Approximate values from a learned model:

With ML-HSE06 on a learned potential's paths, we obtain for Li vacancy migration in FeLiO6Si2 pyroxene (P21/c) (ion charge: 2, path: the easiest) a migration barrier of 1.3 eV. Calculations on indium-germanium-selenium glass (13 at.% In, 14 at.% Ge and 73 at.% Se) with ML-r²SCAN+rVV10 (remark: a learned potential made the glass) yield a density of 4.6 g/cm³. Calculations on Pbcn FeAl3Si2(001) on P21/m HfTe3(001), fit 2 with ML-r²SCAN+rVV10 (remark: this method failed a lab check) yield a work of separation of 1.1 J/m². Calculations on a Sc2Sb/4H-SiC(0001) Schottky contact with ML-r2SCAN yield an interface energy of 1.3 J/m². With ML-r2SCAN, we obtain for the (10-10) surface of Ca5TiSi4Sn3Te2O25 (P3m1) an adsorption energy of O by r2SCAN of 2.0 eV. With ML-r2SCAN, we obtain for Sc-doped GeO2 glass (20 cation % Sc) (remark: a learned potential made the glass) a formation energy of -2.3 eV/atom. With an ML model of the study of a defect (r²SCAN, against HSE06's band edges), we obtain for the point defect Li_Zn in N2SnZn (Pna21) (remark: further charges may be stable) a defect's formation energy in mid-gap, under the growth that favours it of 1.7 eV. With ML-r²SCAN+rVV10, we obtain for GaRb2ScSe4 (I-42m) an electron effective mass of 0.9 m_e. With ML-r²SCAN+rVV10, we obtain for Pm-3m CsPbCl3(100) on F-43m AlP(110) (remark: this method failed a lab check) a work of separation of 0.6 J/m². Calculations on ordered Sb2Te1.5S1.5 (Cm) with ML-r²SCAN+rVV10 (remark: without LO-TO splitting) yield a highest zone-center phonon of 259 cm-1. With ML-HSE06, we obtain for the point defect Ti_i in Cu2S3Ti (C2/m) (remark: further charges may be stable) a transition level above valence band (+1/0) of 0.9 eV. Calculations on a (1 0 0) slab of CuGeHg2S4 (I-4) with ML-r2SCAN yield a surface energy of 0.3 J/m2. With ML-r²SCAN+rVV10, we obtain for the skutterudite iridium triarsenide (110)/β-ZrMo2O8(001) interface (remark: this method failed a lab check) a work of separation of 0.8 J/m². Calculations on Ge vacancy migration in Cu7GeZn4 (Cmmm) (path: the easiest) with ML-r²SCAN on a learned potential's paths yield a migration barrier of 0.9 eV. Calculations on Ruddlesden–Popper O10Sr4Ti3 with ML-r2SCAN (remark: without LO-TO splitting) yield a highest zone-center phonon of 722 cm-1. Calculations on AgBa2Ge4Pd3 (P-4m2) with ML-r2SCAN yield a bulk modulus of 77 GPa. With ML-r2SCAN, we obtain for the neutral point defect V_Mg in ordered Mg0.5Zn0.5As2O6 (C2/c) (Mg-rich regime) a formation energy of 11.1 eV. Calculations on Cd_i migration in ordered CdTe0.875S0.125 (F-43m) (ion charge: 2, path: the easiest) with ML-HSE06 on a learned potential's paths yield a migration barrier of 0.6 eV. With ML-r2SCAN, we obtain for LiNaO4S (Fddd) (remark: without LO-TO splitting) a highest zone-center phonon of 1192 cm-1. Calculations on the interface of potassium tantalate with CaZr0.75Ti0.25O3 on SrZr0.5Ti0.5O3(001) with an ML model of a dielectric-dependent hybrid+SOC (remark: this method failed a lab check) yield a hole barrier from the first layer into the second of 0.3 eV. Calculations on the point defect B_S in Cu2GeHgS3Se (Cm) with ML-r²SCAN with HSE06 band edges (remark: further charges may be stable) yield a transition level above valence band (0/-1) of 0.3 eV. Calculations on Si-Al-Na-B-O glass (cation ratio Si:Al:Na:B = 49:25:23:3) with ML-r²SCAN+rVV10 (remark: a learned potential made the glass) yield a density of 2.4 g/cm³. Calculations on Br8K2MnNa2Sr (R-3m) with ML-r²SCAN+rVV10 yield a formation energy of -1.8 eV/atom. Calculations on the tetragonal Rb2HgO2(110)/tetragonal copper indium sulfide (110) heterointerface with ML-r²SCAN+rVV10 with HSE06 band edges yield a valence offset (film less substrate) of -1.6 eV. With ML-r2SCAN, we obtain for Hf2Ir4Mo3Os6 (P2/m) a shear modulus of 172 GPa. With ML-DD-RSH-CAM, we obtain for the point defect V_Cu in CuGe2IrTi2 (I-42d) (remark: further charges may be stable) a transition level above valence band (0/-1) of 0.1 eV. Calculations on O5P2 (C2/m) with ML-r2SCAN (remark: without LO-TO splitting) yield a highest zone-center phonon of 1385 cm-1. With ML-r2SCAN, we obtain for Ba2Zn2C5O6F5 (Pnma) (remark: without LO-TO splitting) a highest zone-center phonon of 1796 cm-1. With ML-r2SCAN, we obtain for a neutral Bi vacancy in Sc5Ge2Bi (I4/mcm) (Bi-rich) a formation energy of 3.8 eV. Calculations on 2L-Zr5P2S4 with ML-r²SCAN+rVV10 (remark: this method failed a lab check) yield a work of separation of 0.37 J/m². With ML-r2SCAN, we obtain for Al-Ge-Y-O glass (cation ratio Al:Ge:Y = 63:26:11) (remark: a learned potential made the glass) an estimated gap with tail states of 3.9 eV. Calculations on the interface of KNb0.5Sb0.5O3 with Ba0.5Pb0.5Hf0.25Ti0.75O3 on SrZr0.5Sn0.5O3(001) with an ML model of a dielectric-dependent hybrid+SOC (remark: this method failed a lab check) yield an electron barrier from the first layer into the second of -0.5 eV.